# Machine-learning estimates for real and hypothetical materials

At the ML-r²SCAN+rVV10 level, monolayer GaTe on TiN(110) shows a unrelaxed work of separation of 1.06 J/m².

According to ML-r2SCAN, Sn₃ZrBa in I4mm, tetragonal has a predicted band gap of 0.00 eV.

At the ML-r²SCAN+rVV10 level, Ta₂BaSe₄ in Pmm2, orthorhombic (remark: without LO-TO splitting) shows a top optical phonon of 275 cm-1.

At the ML-r2SCAN level, Ru on BAs(001) shows an interface energy of 1.43 J/m².

According to ML-r²SCAN with hybrid band edges, the amorphous AlLaO₄/GaN heterojunction (remark: a learned potential made the glass; this method failed a lab check) has an electron barrier of 2.26 eV.

At the ML-r²SCAN and r²SCAN+rVV10 level, RbI in R3m shows a static permittivity of 4.87.

At the ML-r²SCAN with HSE06 band edges level, a Ta interstitial in aluminum orthotantalate (AlTaO₄) in P2/c, monoclinic (remark: further charges may be stable) shows a transition level above valence band (+1/0) of 4.36 eV.

According to ML-r²SCAN and HSE06, TaCuSr₂O₆ in Fm3̄m, cubic has a static permittivity of 37.8.

At the ML-r²SCAN+D3 level, amorphous As40Si15S45 (remark: a learned potential made the glass) shows a formation energy of -0.25 eV/atom.

At the ML-r²SCAN+rVV10 with HSE06 band edges level, the 1L α-In₂Se₃ (octahedral In down)/ZrC(100) interface (remark: this method failed a lab check) shows an electron barrier of -0.51 eV.

According to ML-r2SCAN, Bi₃ZrMg₂Sr₃Sb₃O₁₉ in P1, triclinic has a bulk modulus of 110 GPa.

At the ML-r²SCAN+rVV10 level, V(110) on Mo-ended SrMoO3(001) (cubic perovskite structure) (remark: this method failed a lab check) shows a work of separation of 3.76 J/m².